Estimated by a model fitted to DFT

compound, space group, system, theory, result
beta-Ga2O3, C2/m, La on Ga's site next to interstitial Ga, surrogate DFT-HSE06, binding energy of the complex for (La_Ga-Ga_i)^{+3} formed from La_Ga^{0} + Ga_i^{+3} (energy released on pairing) 0.37 eV
diamond cubic Si, Fd-3m, Pd on Si's site next to interstitial Cl, estimated DFT-HSE06, binding energy of the complex for (Pd_Si-Cl_i)^{-1} formed from Pd_Si^{-1} + Cl_i^{0} (energy released on pairing) 1.34 eV
anatase titanium(IV) oxide, I4_1/amd, nitrogen–zirconium defect pair (N_O–Zr_Ti), surrogate DFT-HSE06, binding energy of the complex for (N_O-Zr_Ti)^{+7} formed from N_O^{+7} + Zr_Ti^{0} (energy released on pairing) -0.18 eV
zinc blende cadmium(II) telluride, F-43m, lithium–hydrogen defect pair (Li_Cd–H_i), estimated DFT-HSE06, binding energy of the complex for (Li_Cd-H_i)^{0} formed from Li_Cd^{-1} + H_i^{+1} (energy released on pairing) 0.64 eV
disilicon dinitride oxide (Si2N2O), Cmc2_1, vacancy–nickel defect pair (V_N–Ni_i), ML-estimated DFT-HSE06, binding energy of the complex for (V_N-Ni_i)^{0} formed from V_N^{0} + Ni_i^{0} (energy released on pairing) 2.21 eV
quartz-type germanium oxide, -, fluorine–lithium defect pair (F_O–Li_Ge), ML-DFT-HSE06, "binding energy of the complex for n-type limit, E_F = E_c (energy released on pairing) 1.26 eV"
beta-carborundum, -, beryllium–phosphorus defect pair (Be_Si–P_Si), ML-estimated DFT-HSE06, binding energy of the complex for neutral pair from neutral constituents (energy released on pairing) 2.37 eV
monoclinic hafnium dioxide, -, tungsten–iron defect pair (W_Hf–Fe_i), surrogate DFT-HSE06, binding energy of the complex for (W_Hf-Fe_i)^{+1} formed from W_Hf^{0} + Fe_i^{+1} (energy released on pairing) 0.42 eV
bixbyite In2O3, Ia-3, Hf on In's site next to interstitial Mn, estimated DFT-HSE06, binding energy of the complex for (Hf_In-Mn_i)^{+1} formed from Hf_In^{+1} + Mn_i^{0} (energy released on pairing) 0.04 eV
MgO, Fm-3m, "Ti on Mg's site next to interstitial vanadium (V, which isn't a vacancy)", ML-predicted DFT-HSE06, binding energy of the complex for E_F = E_v + E_g/2 (energy released on pairing) -0.56 eV
ceria (cerium(IV) oxide), -, arsenic–magnesium defect pair (As_Ce–Mg_Ce), ML-estimated DFT-HSE06, binding energy of the complex for (As_Ce-Mg_Ce)^{+1} formed from As_Ce^{+1} + Mg_Ce^{0} (energy released on pairing) 0.77 eV
sapphire (aluminium oxide), -, rhenium–oxygen defect pair (Re_Al–O_i), surrogate DFT-HSE06, "binding energy of the complex for p-type limit, E_F = E_v (energy released on pairing) -1.44 eV"
hafnon (hafnium(IV) silicate), -, fluorine–gallium defect pair (F_O–Ga_Hf), estimated DFT-HSE06, binding energy of the complex for (F_O-Ga_Hf)^{-2} formed from F_O^{-1} + Ga_Hf^{-1} (energy released on pairing) 0.56 eV
zinc blende indium monophosphide, F-43m, fluorine–vacancy defect pair (F_P–V_In), estimated DFT-HSE06, "binding energy of the complex for n-type limit, E_F = E_c (energy released on pairing) 2.16 eV"
wurtzite aluminium nitride, P6_3mc, manganese–nickel defect pair (Mn_Al–Ni_Al), ML-estimated DFT-HSE06, binding energy of the complex for (Mn_Al-Ni_Al)^{+1} formed from Mn_Al^{+1} + Ni_Al^{0} (energy released on pairing) 0.51 eV
zincite (zinc monoxide), -, yttrium–fluorine defect pair (Y_Zn–F_i), ML-predicted DFT-HSE06, binding energy of the complex for neutral pair from neutral constituents (energy released on pairing) 2.97 eV
cubic gallium monoarsenide, -, fluorine–tellurium defect pair (F_As–Te_As), surrogate DFT-HSE06, binding energy of the complex for (F_As-Te_As)^{+3} formed from F_As^{+2} + Te_As^{+1} (energy released on pairing) -0.35 eV
cubic Sc2O3, Ia-3, Si on Sc's site next to interstitial Cu, ML-DFT-HSE06, binding energy of the complex for (Si_Sc-Cu_i)^{+3} formed from Si_Sc^{+1} + Cu_i^{+2} (energy released on pairing) 0.26 eV
indium gallium zinc oxide (InGaZnO4), P2/m, "rhenium–tin defect pair (Re_In–Sn_Ga), chemically ordered alloy", surrogate DFT-HSE06, binding energy of the complex for (Re_In-Sn_Ga)^{+3} formed from Re_In^{+2} + Sn_Ga^{+1} (energy released on pairing) -0.53 eV
β-Si3N4, P63/m, vacancy of N next to a vacancy of Si, surrogate DFT-HSE06, binding energy of the complex for (V_N-V_Si)^{-2} formed from V_N^{0} + V_Si^{-2} (energy released on pairing) 4.39 eV
hexagonal lanthanum(III) oxide, P-3m1, potassium–rhenium defect pair (K_La–Re_La), ML-predicted DFT-HSE06, binding energy of the complex for (K_La-Re_La)^{+2} formed from K_La^{-2} + Re_La^{+4} (energy released on pairing) 1.36 eV
2H-WSe2, P63/mmc, Al on W's site next to Mn on W's site, ML-DFT-HSE06, "binding energy of the complex for n-type limit, E_F = E_c (energy released on pairing) -0.21 eV"
zinc blende ZnS, F-43m, rhenium–tantalum defect pair (Re_Zn–Ta_Zn), estimated DFT-HSE06, binding energy of the complex for (Re_Zn-Ta_Zn)^{+3} formed from Re_Zn^{+2} + Ta_Zn^{+1} (energy released on pairing) -0.69 eV
wurtzite gallium mononitride, P6_3mc, antimony–potassium defect pair (Sb_Ga–K_i), ML-DFT-HSE06, binding energy of the complex for neutral pair from neutral constituents (energy released on pairing) -0.23 eV